Machine-learning estimates, not calculations

Calculations on a single Ti atom replacing Zr and substitutional Ge on the Hf site side by side in Hf0.5Zr0.5O2 in hafnia's polar orthorhombic form, with Hf and Zr in alternate (001) planes with surrogate HSE06 (remark: shallow levels aren't counted) yield a +2/+1 thermodynamic level below the CBM of 5.17 eV.